# Values estimated by a neural network for possibly hypothetical materials (not simulated directly)

| Formula | Symmetry | System | Theory | Remark | Result |
|---|---|---|---|---|---|
| potassium(110)/trigonal boria-type boron oxide (01−11) interface | - | - | ML-r2SCAN+rVV10 | this method failed a lab check | W_sep 0.26 J/m2 |
| orthorhombic Ta5NbW6 | Immm, no. 71 | - | ML-r2SCAN | - | ΔHf -0.07 eV/atom |
| tantalum carbide (100)/single-layer tin diselenide contact | - | - | ML-r2SCAN+rVV10 with HSE06 band edges | this method failed a lab check | Schottky barrier height for electrons 0.02 eV |
| amorphous Sb60Ta40 oxynitride with 29% N | - | - | ML-r2SCAN | a learned potential made the glass | formation energy -1.73 eV/atom |
| tetragonal MgAs2(0 0 1) surface | P41212, no. 92 | from the bulk band edges | ML-HSE06 | - | ionization energy 5.19 eV |
| bismuth silicon oxide (110) (I23) deposited on scandium oxide (100) (Ia-3) | - | - | ML-r2SCAN+rVV10 with HSE06 band edges | - | valence band offset (Bi12SiO20 relative to Sc2O3) 0.90 eV |
| rhombohedral K2PaTe3O12(0001) surface | R-3m, no. 166 | - | ML-r2SCAN+rVV10 | - | work function φ 3.97 eV |
| vanadium pentoxide (001) (P21/m) deposited on cesium tellurium chloride (110) (Fm-3m) | - | - | ML-r2SCAN+rVV10 with HSE06 band edges | - | valence band offset (V2O5 relative to Cs2TeCl6) -2.26 eV |